Q: What does ML-r2SCAN+rVV10 give for Ba₃SnO(100) (Pm3̄m) grown on PtSn₂(111) (Fm3̄m) (remark: this method failed a lab check)?
A: The W_sep is 1.4 J m-2.

Task: estimate the ML-r2SCAN result for Ba1 O9 Si4 (Ama2, orthorhombic) (temperature: 300).
Answer: mean κ_lat at room temperature with no phonon–isotope scattering (r2SCAN phonon BTE) 4 W/(m K)

Q: What does an ML model of the study of a defect (r2SCAN, against HSE06's band edges) give for interstitial Ni in K2SrSnSe3S (Cm) (remark: further charges may be stable)?
A: The mid-gap defect formation energy in the most favourable chemical-potential limit is 1.5 eV.

Q: What does ML-r2SCAN give for the As1 Ni3(001) surface (Cmcm, orthorhombic)?
A: The surface energy is 1.5 J m-2.

Task: estimate the ML-HSE06 with spin-orbit coupling where it matters, averaged at 300 K, over all directions result for Ba1 Sn1 Te3 (C2/m, monoclinic).
Answer: HSE06 mean hole effective mass mh* 0.5 m_0

Q: What does ML-HSE06 give for lithium magnesium borate (LiMgBO₃) (P1̄, triclinic)?
A: The electronic contribution to the dielectric constant is 2.5.

Task: estimate the ML-r2SCAN+rVV10 result for Br3 Cl1 Cs2 Sn1 (Immm, orthorhombic).
Answer: hole effective mass mh* 0.16 m_0

Task: estimate the ML-HSEsol result for K2 Te5 (P4̄2₁c, tetragonal).
Answer: static k value 20

Q: What does ML-r2SCAN+rVV10 give for I4/mcm Co2B(110) on Fm-3m Fe3Al(100) (remark: this method failed a lab check)?
A: The W_sep is 5.4 J m-2.

Task: estimate the ML-HSE06 result for Ba3Al3TaSi2O14 (P321).
Answer: static k value 10

Q: What does ML-r2SCAN+rVV10 give for amorphous 75TiO₂·17PbO·8WO₃ (remark: a learned potential made the glass)?
A: The ΔEf is -3.0 eV per atom.

Q: What does ML-rev-vdW-DF2 give for La1 S8 Zr4 (R3̄m, rhombohedral)?
A: The estimated band gap is 0.0 eV.

Task: estimate the ML-r2SCAN result for amorphous Si₀.₃₇Ta₀.₃₂Mg₀.₃₁O₁.₅₈₆N₀.₁₇₆ (remark: a learned potential made the glass).
Answer: formation energy E_f -2.7 eV per atom

Q: What does ML-r2SCAN give for the amorphous alumina–Ca₃Ti interface (remark: a learned potential made the glass; this method failed a lab check)?
A: The gate electrode EWF is 3.3 eV.

Q: What does ML-r2SCAN+rVV10 give for the F4 S2 Sm2 Sn1(001) surface (P2₁/m, monoclinic) (from the bulk band edges) (remark: 4f levels left out)?
A: The ionization energy is 5.8 eV.

Q: What does ML-r2SCAN+rVV10 with HSE06 band edges give for monolayer α-In2Se3 (tetrahedral In down) on NbN(100) (remark: this method failed a lab check)?
A: The φBn is 0.0 eV.

Q: What does ML-r2SCAN give for the amorphous hafnium oxide–crystalline HfW interface, with 7 interfacial O atoms per nm² (remark: a learned potential made the glass; this method failed a lab check)?
A: The gate electrode EWF is 3.7 eV.

Task: estimate the ML-r2SCAN result for Bi1 Mg1 Ru1 (I4/mmm, tetragonal).
Answer: bulk modulus K 73 GPa

Q: What does ML-r2SCAN give for the (110) surface of CdGa2GeN4 (Pmn21)?
A: The r²SCAN ΔE_ads(F) is 0.3 eV.

Q: What does ML-DD-RSH-CAM give for In substituting for Sn in As1 Be1 P1 Sn1 (I2₁2₁2₁, orthorhombic) (remark: further charges may be stable)?
A: The trap level Et − Ev (−1/0) is 0.0 eV.

Task: estimate the ML-r2SCAN on a learned potential's paths result for migration of the Zn interstitial in Ti1 Zn3 (Pm3̄m, cubic) (path: the easiest).
Answer: migration barrier Em 0.0 eV

Task: estimate the ML-r2SCAN result for As9 Pd25 (P3̄, trigonal) (remark: without LO-TO splitting).
Answer: highest phonon wavenumber at q = 0 (without LO–TO splitting) 240 cm-1

Task: estimate the ML-r2SCAN result for Bi4 Ra1 S7 (Pc, monoclinic) (temperature: 300).
Answer: mean κ_lat at room temperature with no phonon–isotope scattering (r2SCAN phonon BTE) 0.6 W/(m K)

Q: What does ML-r2SCAN give for C1 Pd2 (Pnma, orthorhombic)?
A: The electrical resistivity at 300 K is 23 μΩ cm.

Q: What does ML-r2SCAN give for monocalcium dialuminate (CaAl₄O₇) (Cmcm, orthorhombic)?
A: The electronic contribution to the dielectric constant is 2.7.

Q: What does ML-DD-RSH-CAM give for a Cl vacancy defect in Cl4 Cs2 O2 W1 (Imm2, orthorhombic) (remark: further charges may be stable)?
A: The trap level Et − Ev (0/+1) is 4.2 eV.

Q: What does ML-r2SCAN+rVV10 give for C₁₄H₁₁N₂O₁₁Gd (P1̄, triclinic)?
A: The formation energy is -0.8 eV per atom.

Task: estimate the ML model of a dielectric-dependent hybrid + SOC result for K0.5Ag0.5TaO3/Ba0.5Sr0.5HfO3 on KTaO3(001) (remark: this method failed a lab check).
Answer: VBO (K₀.₅Ag₀.₅TaO₃ − Ba₀.₅Sr₀.₅HfO₃) 0.5 eV

Q: What does ML-r2SCAN+rVV10 give for neodymium antimonide (100) (Fm3̄m) grown on thorium disulfide (100) (Pnma) (remark: this method failed a lab check)?
A: The W_sep is 0.7 J m-2.

Q: What does ML-r2SCAN with HSE06 band edges give for an O vacancy defect in Ba1 Ge1 O5 Ru1 (C2/c, monoclinic) (optimal growth conditions for forming the defect) (remark: further charges may be stable)?
A: The defect formation enthalpy with the Fermi energy at midgap is 1.4 eV.

Q: What does ML-r2SCAN+rVV10 with HSE06 band edges give for the ErAuSn(110) (F4̄3m)/germanium(100) (Fd3̄m) interface, fit 3 (remark: 4f levels left out)?
A: The VBO (ErAuSn − Ge) is 0.1 eV.

Task: estimate the ML-r2SCAN+rVV10 with HSE06 band edges result for La substituting for Hg in Cu2 Hg1 Se1 Si1 Te3 (Cm, monoclinic) (remark: further charges may be stable).
Answer: trap level Et − Ev (0/+1) 0.7 eV